Estimates for ideal, clean interfaces

Formula	Theory	Remark	Work of separation [J/m²]
Fm-3m LaSb(100) on Im-3m Nb(110)	ML-predicted r2SCAN+rVV10	-	2.08
I4/mcm Nb5Si3(110) on Fm-3m Pb(100)	ML-predicted r2SCAN+rVV10	-	2.37
cubic HfC(100)/rhombohedral RbTbSe<sub>2</sub>(10-11) interface	ML-predicted r2SCAN+rVV10	this method failed a lab check: work of separation	0.42
P-6m2 WC(11-20) on Fm-3m MgO(100)	ML-predicted r2SCAN+rVV10	this method failed a lab check: work of separation	1.53
Pb(111)–fluorite-structured CaF<sub>2</sub>(110) interface	ML-predicted r2SCAN+rVV10	this method failed a lab check: a work of adhesion's change between two substrates	0.33
cubic KHgF<sub>3</sub>(100)/cubic GaN(110) interface	ML-predicted r2SCAN+rVV10	-	2.7
R-3m Sr3P2O8(01-12) on Pnma ScAlO3(001)	ML-predicted r2SCAN+rVV10	-	1.7
monoclinic NbAs<sub>2</sub>(001)/trigonal Ti<sub>2</sub>O(01-11) interface	ML-predicted r2SCAN+rVV10	-	2.9
orthorhombic CoGe<sub>2</sub>(111)/TiO<sub>2</sub>(112) [I4<sub>1</sub>/amd] interface	ML-predicted r2SCAN+rVV10	this method failed a lab check: work of separation	0.58
orthorhombic TaB(010)/cubic TiW(110) [bcc (110)] interface	ML-predicted r2SCAN+rVV10	-	5.85
monoclinic TaAs<sub>2</sub>(20-1)/cubic SrF<sub>2</sub>(111) interface	ML-predicted r2SCAN+rVV10	this method failed a lab check: work of separation	0.44
rhombohedral RbDyO<sub>2</sub>(0001)/orthorhombic AlGaN<sub>2</sub>(010) [wurtzite (10-10)] interface	ML-predicted r2SCAN+rVV10	-	0.52
cubic TmTl(111)/trigonal SiTe<sub>2</sub>(0001) interface	ML-predicted r2SCAN+rVV10	-	1.98
Pm-3m NbRh3(100) on P6/mmm VB2(10-12)	ML-predicted r2SCAN+rVV10	-	4.86
La(111)–rhenium diboride-structured ReB<sub>2</sub>(11−20) interface	ML-predicted r2SCAN+rVV10	this method has passed no lab check, and failed one on pairs that react	3.58
cubic Au(111)/rhombohedral NaLuS<sub>2</sub>(10-14) interface	ML-predicted r2SCAN+rVV10	this method failed a lab check: work of separation	0.82
cubic UO<sub>3</sub>(110)/orthorhombic LaRhO<sub>3</sub>(001) interface	ML-predicted r2SCAN+rVV10	-	2.59
cubic Th(111)/hexagonal CaAgAs(10-10) interface	ML-predicted r2SCAN+rVV10	this method failed a lab check: work of separation	2.12
tetragonal NbIr(101)/cubic TaRuSb(110) interface	ML-predicted r2SCAN+rVV10	this method failed a lab check: work of separation	3.59
cubic NbRh<sub>3</sub>(111)/orthorhombic RuB<sub>2</sub>(100) interface	ML-predicted r2SCAN+rVV10	-	4.63
cubic Ti<sub>3</sub>AlN(111)/cubic Pd(111) interface	ML-predicted r2SCAN+rVV10	-	5.31
monoclinic GdTaO<sub>4</sub>(001)/hexagonal ZnO(10-10) interface	ML-predicted r2SCAN+rVV10	-	1.59
Pm-3m Cu3Au(110) on P4/nmm SrHCl(001)	ML-predicted r2SCAN+rVV10	this method failed a lab check: work of separation	0.46
hexagonal Nd(0001)/cubic LaRh<sub>2</sub>(100) interface	ML-predicted r2SCAN+rVV10	-	2.91